Output of a DFT surrogate:

Compound  Space group  System  Theory  Solution energy referenced to the solute's elemental chemical potential [eV]
hexagonal Pd  P63/mmc  dilute solid solution of hafnium  ML-r2SCAN meta-GGA  -3.67